Machine-learning estimates, not calculations

formula	functional	remark	work of separation [J/m²]
P63/mmc GaS(0001) on P-3m1 SrMg2Sb2(0001)	estimated r²SCAN+rVV10	-	0.3
Pnma PtSi(100) on Fd-3m MgCu2(100)	estimated r²SCAN+rVV10	-	2.83
Ca(110)/YGe(010) junction	estimated r²SCAN+rVV10	-	1.45
Mo2B(101)/Ti5Al2C3(0001) junction	estimated r²SCAN+rVV10	-	4.73
AgBr(110)/NaBr(110) junction	estimated r²SCAN+rVV10	-	0.81
TbHg(100)/LaNi2(111) junction	estimated r²SCAN+rVV10	-	2.73
CuAl(001)/SnTe(100) junction	estimated r²SCAN+rVV10	this method failed a lab check: work of separation	1.38
Pm-3m LaPd3(111) on I4/mmm Pt2Si(100)	estimated r²SCAN+rVV10	-	2.85